ML-r²SCAN predicts that InV<sub>4</sub>RbO<sub>12</sub> [C2/m, #12] has a static dielectric constant κ of 9.7.

ML-HSE gives Ho<sub>2</sub>Se<sub>3</sub>O<sub>12</sub> [Pbcn, #60] a static dielectric constant κ of 6.25.

ML-HSE gives Ti<sub>4</sub>Ag<sub>3</sub>Rb<sub>5</sub>O<sub>12</sub> [C2/m, #12] a static dielectric constant κ of 10.7.

ML-r²SCAN predicts that La<sub>2</sub>O<sub>6</sub>Se [C2/c, #15] has a static dielectric constant κ of 14.6.

ML-r²SCAN predicts that Ti<sub>2</sub>Dy<sub>2</sub>O<sub>7</sub> [Fd-3m, #227] has a static dielectric constant κ of 175.

ML-r²SCAN predicts that NaKO [I4/mmm, #139] has a static dielectric constant κ of 8.4.

ML-r²SCAN gives TiBa<sub>4</sub>O<sub>6</sub> [R-3c, #167] a static dielectric constant κ of 32.9.

ML-HSE predicts that InYSrO<sub>4</sub> [Pca2<sub>1</sub>, #29] has a static dielectric constant κ of 15.3.

ML-r²SCAN gives K<sub>3</sub>BS<sub>3</sub> [P2<sub>1</sub>/m, #11] a static dielectric constant κ of 6.9.

ML-r²SCAN and HSE06 predicts that LaTlF6 [R-3] has a static dielectric constant κ of 9.3.

ML-r²SCAN+U, with HSE06's ε∞ predicts that Na2CuMo2O8 [P-1] has a static dielectric constant κ of 8.5.

ML-r²SCAN predicts that Hf<sub>7</sub>Sr<sub>2</sub>O<sub>16</sub> [Cm, #8] has a static dielectric constant κ of 18.2.

ML-r²SCAN predicts that La4Te3S2O [P-3m1] has a static dielectric constant κ of 18.4.

ML-r²SCAN gives SnHfC<sub>6</sub> [R32, #155] a static dielectric constant κ of 18.3.

ML-r²SCAN predicts that La<sub>2</sub>MgO<sub>4</sub> [Cmcm, #63] has a static dielectric constant κ of 33.2.

ML-r²SCAN and r²SCAN+rVV10 gives CrP10O27 [Pnnm] a static dielectric constant κ of 5.36.

ML-r²SCAN predicts that BSb [Pc] has a static dielectric constant κ of 11.8.

ML-r²SCAN and r²SCAN+rVV10 gives Mg<sub>3</sub>SeS<sub>2</sub> [P-3m1, #164] a static dielectric constant κ of 14.5.

ML-r²SCAN gives Y<sub>2</sub>Te<sub>2</sub>S [C2/m, #12] a static dielectric constant κ of 16.1.

ML-r²SCAN and r²SCAN+rVV10 gives CuYSe<sub>2</sub> [P2/m, #10] a static dielectric constant κ of 14.9.

ML-r²SCAN and HSE06 gives Gd2HfO5 [Pnma] a static dielectric constant κ of 15.1.

ML-r²SCAN and PBEsol+U gives Hg<sub>3</sub>Mg<sub>8</sub>CaS<sub>12</sub> [P1, #1] a static dielectric constant κ of 9.2.

ML-r²SCAN gives IrSi<sub>3</sub>As<sub>3</sub> [Cmc2<sub>1</sub>, #36] a static dielectric constant κ of 17.4.

ML-r²SCAN and PBEsol+U gives Zn<sub>8</sub>Hg<sub>7</sub>PbS<sub>16</sub> [P1, #1] a static dielectric constant κ of 16.7.

ML-r²SCAN, with HSE06's ε∞ gives Ga<sub>2</sub>BaGe<sub>2</sub>O<sub>8</sub> [P2<sub>1</sub>/c, #14] a static dielectric constant κ of 7.2.

ML-r²SCAN and r²SCAN+rVV10 gives ordered Mg<sub>0.5</sub>Hg<sub>0.5</sub>As<sub>4</sub> [P2<sub>1</sub>, #4] a static dielectric constant κ of 17.1.

ML-r²SCAN+rVV10 predicts that SnGeTeSe [Pmn2<sub>1</sub>, #31] has a static dielectric constant κ of 40.1.

ML-r²SCAN+U and HSE06 predicts that TiLu<sub>2</sub>O<sub>5</sub> [I-4, #82] has a static dielectric constant κ of 15.4.

ML-r²SCAN predicts that GaMg<sub>2</sub>AgS<sub>4</sub> [I-42m, #121] has a static dielectric constant κ of 7.3.

ML-r²SCAN and r²SCAN+rVV10 gives MgZnSSe [R3m] a static dielectric constant κ of 7.7.

ML-r²SCAN predicts that LaP<sub>2</sub>O<sub>6</sub> [P2<sub>1</sub>, #4] has a static dielectric constant κ of 9.0.

ML-r²SCAN gives SrFe3ReSn2O13 [C2] a static dielectric constant κ of 24.1.